At the ML-r²SCAN+rVV10 shifted to the HSE06 gap level, C4O16Cl4CuN6 (C2/c) shows an optical absorption edge at 1 μm⁻¹ (direct transitions only) of 3.14 eV.
According to ML-DFT (r2SCAN), trigonal SnB$_5$O$_7$F$_3$ (#165) has an elastic constant C$_{33}$ of 31 GPa.
At the ML-r²SCANh level, tetragonal NbHg$_2$SbO$_7$ (#99) shows a ρ of 8.47 g/cc.
According to ML-DFT (r2SCAN), orthorhombic bismuth zinc gallium sulfide (BiZnGaS$_4$) (#68) has a speed of sound (longitudinal) of 3.99 km/s.
According to ML-hybrid DFT (HSE06), a (20$\bar{1}$)-oriented monoclinic Sr$_2$MgCr$_2$CuP$_4$O$_{16}$ surface (#6) (from the bulk band edges) has an electron affinity (EA) of 3.53 eV.
At the ML-r²SCAN+U level, orthorhombic strontium scandium oxide (SrSc$_2$O$_4$) (#63) shows a net magnetic moment μ of 0.000 μB/atom.
At the ML-DFT (r2SCAN) level, TiTa11WSi3C14 (Pmmn) shows an electronic density of states at the Fermi level N(E$_F$) of 0.236 per eV per atom.
At the ML-DFT (r2SCAN) level, tetragonal plutonium magnesium hydride (PuMg$_2$H$_7$) (#92) shows a cell volume per atom of 9.63 Å³ per atom.
According to ML-DFT (r2SCAN), a neutral O vacancy in trigonal La$_2$Ni$_7$Se$_7$N$_{12}$O$_{12}$ (#156) has a change in net spin moment caused by a single vacancy of 0.003 μB.
According to ML-DFT (r2SCAN), hexagonal lithium magnesium osmium hydride (LiMg$_2$OsH$_7$) (#194) has an elastic constant C$_{11}$ of 122 GPa.
At the ML-r²SCAN+rVV10 and r²SCAN level, tetragonal Sr$_6$Cd$_9$Si$_2$Te$_2$Se$_{15}$ (#139) shows a maximum polar-mode LO frequency ω$_{LO}$ of 393 cm⁻¹.
At the ML-r²SCAN + spin-orbit coupling level, Cu<sub>2</sub>CeSr<sub>2</sub>S<sub>5</sub> (No. 12) shows a spin-splitting parameter α of the valence band of 0.0000 eV Å.